Values estimated by a neural network (not calculations):

orthorhombic AlGaN$_{2}$ (110) [wurtzite (10-10)] covered by tetragonal TiH$_{2}$ (101), lattice match 2 was studied in ML-r²SCAN+rVV10 with HSE06 band edges (remark: this method failed a lab check), where its Φ$_{Bn}$ equals 1.74 eV.